Estimated by a model fitted to DFT

Pd (111)/SnO2 (101) (rutile type) was studied in estimated r²SCAN+rVV10 (remark: this method failed a lab check: a work of adhesion's change between two substrates), where its work of interfacial separation per unit area equals 1.75 J m-2.
Within estimated r²SCAN+rVV10, C2/m Nb6C5 (11-1) covered by Fm-3m Al (111) is found to have an interface separation energy of 3.11 J m-2.